ML estimates for real and hypothetical materials

ML-RPBE run on monoclinic Ti4NbN5 (110) surface in C2/m finished: E_ad of H using RPBE = -0.43 eV
ML-DFT (r2SCAN) run on orthorhombic BiMgGaS4 in Imma finished: ε_∞ (r2SCAN) = 7.74
ML-r2SCAN+rVV10 with HSE06 band edges run on 1L phosphorene/CoSi2(111) (remark: this method failed a lab check) finished: Schottky barrier Φ_n = 0.56 eV
ML-r2SCAN+rVV10 run on amorphous Ge13In9Sb12Te66 (remark: a learned potential made the glass) finished: Young modulus = 22.3 GPa
ML-hybrid DFT (HSE06) run on monazite lanthanum phosphate finished: ε_inf = 3.19
ML-DFT (r2SCAN) run on Li3CdSbO5 in P-1 finished: estimated band gap E_g = 2.86 eV
ML-r2SCAN+rVV10 run on rhombohedral CsKNaAg3Sb2 (0001) surface in R-3m finished: specific surface energy = 0.32 J m⁻²
ML-DFT (r2SCAN) run on glassy P2O5-WO3-HfO2 (molar ratio 32.5:57:10.6) (remark: a learned potential made the glass) finished: ε_s = 8.1
ML-DFT (r2SCAN) run on monoclinic Ba2Zn3F10 (11-2) surface in C2/m finished: ionization potential = 7.52 eV
ML-r2SCAN with HSE06's shift run on amorphous La49Al36Ta15 oxynitride with 47% N (remark: a learned potential made the glass; this method failed a lab check) finished: estimated optical band gap (Tauc) = 3.43 eV
ML-RPBE run on Pd6Au5Sn in Immm, (011) surface finished: work function Φ = 4.72 eV
ML-DFT-PBEsol run on orthorhombic Er12Sc8C3S12 in Cmcm finished: resistivity ρ at 300 K = 83 uOhm cm
ML-r2SCAN+rVV10 run on amorphous Zn56Sn28La16 oxide (remark: a learned potential made the glass) finished: Young modulus = 101 GPa
ML-r2SCAN+rVV10 run on amorphous La53Al28Cu19 oxide (remark: a learned potential made the glass) finished: Young modulus = 86 GPa
ML-DFT (r2SCAN) run on triclinic Cs2Rb6La4CeGd3O16 in P-1 finished: formation energy per atom = -2.80 eV/atom
ML-r2SCAN and HSE06 run on orthorhombic AcLa2TiO6 in Pnnm finished: low-frequency dielectric constant = 26.4
ML-r2SCAN+rVV10 run on amorphous Ta88Ge12 oxide (remark: a learned potential made the glass) finished: density = 7.09 g cm⁻³
ML-r2SCAN+rVV10 with HSE06 band edges run on RbCl(110) [Fm-3m]/SiO2(10-10) [P3221] finished: VBO (film relative to the substrate) = 1.30 eV
ML-RPBE run on monoclinic W5OsSi12 (31-1) surface in P2/m finished: RPBE adsorption energy of OH = -0.60 eV
ML-r2SCAN+U and HSE06 run on monoclinic Pb3V2O9 in Cc finished: low-frequency dielectric constant = 26.6
ML-HSE06+SOC run on CdTe0.375S0.625/Ga0.1875In0.8125As interface, coherently strained to (001)-oriented CdTe (remark: this method failed a lab check) finished: CBO (second layer relative to the first layer) = -0.67 eV
ML-RPBE run on tetragonal BaFePdInSn (112) surface in P4/nmm finished: E_ad of O using RPBE = -0.68 eV
ML-DFT (r2SCAN) run on monoclinic Ba2Mg6TaAgO11 in Pc finished: estimated band gap E_g = 2.98 eV
ML-r2SCAN+rVV10 run on monolayer WSe2 on CoSi2(110) finished: unrelaxed separation energy per unit area = 0.51 J m⁻²